Rough figures, taken from calculations and perturbed at random.

For the electron barrier from the lower sheet into the upper of the 2D heterostructure Bi₂Te₂S/Cu₂WS₄, approximate r2SCAN+rVV10 with HSE06 band edges yields about -1.08 eV.
The binding energy (positive if they attract) (between neutral defects) obtained with approximate hybrid DFT (HSE06) for Zr on Ga's site next to Zr on Ga's site in beta-Ga2O3 (C2/m) is 0.44 eV.
Within the approximate HSE06 with spin–orbit coupling approximation, the hole barrier from the first layer into the second for GaP₀.₁₂₅Sb₀.₈₇₅/In₀.₄₃₇₅Al₀.₅₆₂₅Sb, pseudomorphic on In₀.₁₈₇₅Al₀.₈₁₂₅Sb(001) takes the value 0.3 eV.
Evaluating the binding energy (positive if they attract) (Ge_Al(-1) + S_N(0) → Ge_Al–S_N(-1)) for Ge incorporated on the Al sublattice complexed with S incorporated on the N sublattice in wurtzite aluminum nitride with approximate PBE0 gives about 1.13 eV.
The short answer is that the approximate r2SCAN with HSE06 band edges hole barrier for the Ge(100)–AuAl₂ interface (remark: this method failed its lab check) is about -0.33 eV.
The table lists the approximate r2SCAN+rVV10 with HSE06 band edges conduction offset (film less substrate) for the LuPO₄(100)/InAs(110) interface as about 4.08 eV.
The approximate hybrid DFT (HSE06) functional places the binding energy (positive if they attract) (between neutral defects) for S incorporated on the C sublattice complexed with a N interstitial defect in 4H-silicon carbide (remark: N_i can rearrange into a lower defect) at 2.04 eV.
